Machine-learning estimates, not calculations

According to ML-estimated r2SCAN+rVV10, LiPb(11-20) [R-3m]/CuGaSe2(101) [I-42d] (remark: this method failed a lab check: work of separation) has a work of separation of 0.74 J m-2.